Approximate values from a learned model for possibly hypothetical materials (not calculations)

ML-DFT (r2SCAN) run on NiRh3Zn2 in Cmmm, (100) surface finished: work function = 4.75 eV